Predictions of a model fitted to DFT

ML-r2SCAN+rVV10 run on P-4m2 InGaSb2(001) [zincblende (100)] on R-3m RbYS2(10-14) (remark: this method failed a lab check) finished: work of separation W_sep = 0.5 J/m2
ML-r2SCAN+rVV10 run on P3m1 CuScS2(11-20) on P4mm BaTiO3(210) (remark: this method failed a lab check) finished: work of separation W_sep = 1.5 J/m2
ML-r2SCAN+rVV10 run on Fm-3m Pt(100) on Pn-3m Cu2O(110) (remark: this method failed a lab check) finished: work of separation W_sep = 2.4 J/m2
ML-r2SCAN+rVV10 run on bcc Cr(100)/orthorhombic SrGd₂O₄(001) (remark: this method failed a lab check) finished: work of separation W_sep = 1.5 J/m2
ML-r2SCAN+rVV10 run on tetragonal CaO₂(001)/fluorite ThO₂(111) (remark: this method failed a lab check) finished: work of separation W_sep = 0.7 J/m2
ML-r2SCAN+rVV10 run on orthorhombic Sr₂Sn(100)/ferroelectric orthorhombic HfO₂(100) (remark: this method failed a lab check) finished: work of separation W_sep = 1.0 J/m2
ML-r2SCAN+rVV10 run on cubic SrO(100)/cubic KZnF₃(100) (remark: this method failed a lab check) finished: work of separation W_sep = 1.5 J/m2
ML-r2SCAN+rVV10 run on fcc Al(111)/rhombohedral RbTbS₂(0001) (remark: this method failed a lab check) finished: work of separation W_sep = 0.2 J/m2
ML-r2SCAN+rVV10 run on bcc Mo(110)/rhombohedral LiNbO₃(112̄0) (remark: this method failed a lab check) finished: work of separation W_sep = 2.2 J/m2
ML-r2SCAN+rVV10 run on orthorhombic BaMgF₄(010)/c-BN(100) (remark: this method failed a lab check) finished: work of separation W_sep = 0.9 J/m2
ML-r2SCAN+rVV10 run on tetragonal WSi₂(001)/tetragonal ZnSiAs₂(100) (remark: this method failed a lab check) finished: work of separation W_sep = 1.5 J/m2
ML-r2SCAN+rVV10 run on cubic MgAu(110)/tetragonal CuGaSe₂(110) (remark: this method failed a lab check) finished: work of separation W_sep = 1.1 J/m2
ML-r2SCAN+rVV10 run on P-3m1 La2O3(0001) on P63mc BeO(10-10) (remark: this method failed a lab check) finished: work of separation W_sep = 1.3 J/m2
ML-r2SCAN+rVV10 run on orthorhombic Zn₂SnO₄(011) [spinel (111)]/cubic Li₂AgSb(110) (remark: this method failed a lab check) finished: work of separation W_sep = 1.6 J/m2
ML-r2SCAN+rVV10 run on anti-ThCr2Si2-type Gd₂BiO₂(001)/hexagonal InGaO₃(101̄2) (remark: this method failed a lab check) finished: work of separation W_sep = 3.2 J/m2
ML-r2SCAN+rVV10 run on monoclinic NbTe₂(201̄)/rhombohedral RbSmSe₂(101̄4) (remark: this method failed a lab check) finished: work of separation W_sep = 0.3 J/m2
ML-r2SCAN+rVV10 run on hexagonal GaN(101̄0)/pyroxene-type BiGaO₃(001) (remark: this method failed a lab check) finished: work of separation W_sep = 1.7 J/m2
ML-r2SCAN+rVV10 run on cubic Na₂S(110)/orthorhombic Ca₃GeO(121) (remark: this method failed a lab check) finished: work of separation W_sep = 0.8 J/m2
ML-r2SCAN+rVV10 run on L12 VRh₃(111)/post-perovskite CaPtO₃(010) (remark: this method failed a lab check) finished: work of separation W_sep = 3.5 J/m2
ML-r2SCAN+rVV10 run on cubic CaO(100)/hexagonal Ti(0001), fit 4 (remark: this method failed a lab check) finished: work of separation W_sep = 1.7 J/m2
ML-r2SCAN+rVV10 run on AlB2-type ThNi₂(101̄0)/antifluorite K₂Te(110) (remark: this method failed a lab check) finished: work of separation W_sep = 1.2 J/m2
ML-r2SCAN+rVV10 run on C15 YRh₂(110)/orthorhombic MgTe₂O₅(110) (remark: this method failed a lab check) finished: work of separation W_sep = 3.0 J/m2
ML-r2SCAN+rVV10 run on cubic ScNiBi(110)/cubic CdS(100) (remark: this method failed a lab check) finished: work of separation W_sep = 1.6 J/m2
ML-r2SCAN+rVV10 run on P42/mnm SnO2(100) on Pnma BiCuS2(001) (remark: this method failed a lab check) finished: work of separation W_sep = 0.6 J/m2